Crystal; Symmetry; Theory; Result
Ba₂YGaTe₅ (barium yttrium gallium telluride); #2; ML-r2SCAN+rVV10; Debye temperature 173 K
YAlGa intermetallic; #63; ML-r²SCAN; interband ε2 (0.75 eV) 29.2
Rb2Na2Eu4Ta2O13; C2/c; ML-r2SCAN shifted to the HSE06 gap; Abbe number 22.1
Y₂TaS₅ (yttrium tantalum sulfide); #62; ML-r2SCAN+rVV10; cohesive energy 5.97 eV/atom